Rough figures, taken from calculations and perturbed at random.

The entry for a vacancy of Ge next to a vacancy of Ge in zinc-blende SiGe (F-43m, an ordered alloy) (remark: v_Ge–v_Ge(-2) can rearrange into a lower defect; a lower state of v_Ge–v_Ge(-2) may be missing; v_Ge(-3) can rearrange into a lower defect) records the approximate HSE06 binding energy (Fermi level at the conduction band minimum, energy cost of separating the pair) as 1.3 eV.
Property: binding energy (Fermi level at the conduction band minimum, energy cost of separating the pair); system: phosphorus on a lattice site adjacent to arsenic on a lattice site in diamond cubic Si; approximate HSE06 value: 0.11 eV.
For a magnesium substitutional on boron adjacent to a magnesium substitutional on boron in hexagonal BN (remark: Mg_B–Mg_B can rearrange into a lower defect), the approximate HSE06 binding energy (Fermi level in the middle of the gap, energy cost of separating the pair) is 1.1 eV.
With exchange and correlation described by approximate HSE06, the binding energy (Fermi level in the middle of the gap, energy cost of separating the pair) for an oxygen substitutional on selenium adjacent to a molybdenum substitutional on tungsten in 2H-WSe₂ is -0.27 eV.
For As on Si's site next to C on Si's site in zinc-blende SiGe (F-43m, an ordered alloy) (remark: As_Si–C_Si(+1) can rearrange into a lower defect; C_Si(0) can rearrange into a lower defect), approximate HSE06 gives the binding energy (Fermi level in the middle of the gap, energy cost of separating the pair) as 0.33 eV.
Result for a zinc substitutional on indium adjacent to a nitrogen substitutional on phosphorus in zincblende InP (F-43m), approximate r2SCAN level, binding energy ((N(P)–Zn(In))⁻ formed from N(P)⁰ + Zn(In)⁻, energy cost of separating the pair): -0.1 eV.
